Surrogate-model predictions

compound & system & theory & remark & 0/-1 charge-state transition energy above the VBM [eV] \\
\hline
monoclinic HfO2 & Se-on-O substitution and Ti substituting for Hf on neighbouring sites & ML-HSE06 & shallow levels aren't counted & 3.83 \\